Estimated by a model fitted to DFT

Task: estimate the ML-predicted r2SCAN+rVV10 result for FeSi-type CoSi(110) covered by Cu3Au(111) (remark: this method has passed no lab check, and failed one on pairs that react).
Answer: work of interfacial separation per unit area 2.7 J/m^2

Q: What does ML-predicted r2SCAN+rVV10 give for TiAl(110) grown on Pb2O3(10-1) (remark: this method failed a lab check: work of separation)?
A: The interface separation energy is 4.6 J/m^2.

Q: What does ML-predicted r2SCAN+rVV10 give for Nb5Te4(110) grown on Au(100)?
A: The interface separation energy is 1.3 J/m^2.

Task: estimate the ML-predicted r2SCAN+rVV10 result for scheelite-type LiYF4(112) covered by Os(0001) (remark: this method failed a lab check: a work of adhesion's change between two substrates).
Answer: work of interfacial separation per unit area 0.7 J/m^2

Q: What does ML-predicted r2SCAN+rVV10 give for TbAs(100) grown on TiSi2(010) [Fddd]?
A: The interface separation energy is 1.4 J/m^2.

Q: What does ML-predicted r2SCAN+rVV10 give for Rh(100) grown on Ca3PN(110) (remark: this method failed a lab check: work of separation)?
A: The interface separation energy is 1.6 J/m^2.

Q: What does ML-predicted r2SCAN+rVV10 give for Ni3C(01-12) grown on SrS(100) (remark: this method failed a lab check: work of separation)?
A: The interface separation energy is 1.5 J/m^2.

Task: estimate the ML-predicted r2SCAN+rVV10 result for LiH(100) grown on Nb2Se9(001).
Answer: interface separation energy 0.3 J/m^2

Task: estimate the ML-predicted r2SCAN+rVV10 result for MnPt(001) grown on Ba2SnO4(001) (remark: this method failed a lab check: work of separation).
Answer: interface separation energy 1.1 J/m^2

Q: What does ML-predicted r2SCAN+rVV10 give for P-62m Pd2Ge(10-10) on Pm-3m Sc3InN(110)?
A: The interface separation energy is 3 J/m^2.

Q: What does ML-predicted r2SCAN+rVV10 give for P-31c Ti3O(0001) on Im-3m W(111)?
A: The interface separation energy is 5.2 J/m^2.

Q: What does ML-predicted r2SCAN+rVV10 give for Li(110) grown on Pt(100)?
A: The interface separation energy is 4.2 J/m^2.